Approximate values: calculated results with some random noise added.

Evaluating the (-1/0) level relative to the valence band maximum for the lithium-zinc pair (Li(Al)–Zn(Al)) in AlN with approximate PBE0 gives 1.42 eV.
Approximate PBE0 (-2/-1) level relative to the valence band maximum for the sodium-oxygen pair (Na(Ca)–O(F)) in fluorite CaF2: about 5.8 eV.
The approximate r2SCAN number for the (-2/-1) level relative to the valence band maximum of the vacancy-vacancy pair (v(S)–v(W)) in 2H-WS2 (P63/mmc, no. 194) (remark: a lower state of v_S–v_W(-1) may be missing) is about 0.6 eV.
Using approximate HSE06, we find that the (-4/-3) level relative to the valence band maximum for the aluminum-tungsten pair (Al(Zr)–W(Hf)) in HfZrO4 (Pc, no. 7, alloy in an ordered configuration) (remark: some electrons of Al_Zr–W_Hf(-4) may be the host's own) is 5.75 eV.
Using approximate PBE0, we find that the (-3/-2) level relative to the valence band maximum for the carbon-lithium pair (C(N)–Li(Al)) in AlN (remark: C_N–Li_Al can rearrange into a lower defect) is 4.32 eV.
We report the approximate HSE06 (-4/-3) level relative to the valence band maximum for the silicon-titanium pair (Si(Hf)–Ti(Hf)) in monoclinic HfO2 (P21/c, no. 14) (remark: some electrons of Si_Hf–Ti_Hf(-3) may be the host's own; Si_Hf–Ti_Hf(-4) may not be converged) as 5.42 eV.
Estimated (0/+1) level relative to the valence band maximum for the gallium-hydrogen pair (Ga(Si)–H(i)) in quartz (SiO2) (P3221, no. 154) (approximate HSE06): -0.08 eV.
For reference, the approximate HSE06 (0/+1) level relative to the valence band maximum for the arsenic-beryllium pair (As(C)–Be(C)) in C (Fd-3m, no. 227) is about 2.33 eV.
Our approximate r2SCAN estimate of the (-1/0) level relative to the valence band maximum for the carbon-carbon pair (C(N)–C(N)) in sinoite (Si2N2O) is 1.68 eV.
With exchange and correlation described by approximate r2SCAN, the (0/+2) level relative to the valence band maximum for the chlorine-hydrogen pair (Cl(Te)–H(i)) in CdTe is 0.06 eV.
For the scandium-copper pair (Sc(Hf)–Cu(i)) in monoclinic HfO2, the (-2/0) level relative to the valence band maximum at the approximate PBE0 level of theory is about 5.63 eV.
When the aluminum-boron pair (Al(Mg)–B(Mg)) in MgO (remark: Al_Mg–B_Mg can rearrange into a lower defect) is treated with approximate PBE0, the (+1/+2) level relative to the valence band maximum is about 5.79 eV.
Next is the indium-strontium pair (In(Hf)–Sr(Hf)) in m-HfO2 (remark: the host may rearrange around In_Hf–Sr_Hf(+2); the host may rearrange around In_Hf–Sr_Hf(0)), where approximate HSE06 puts the (0/+2) level relative to the valence band maximum at 0.34 eV.
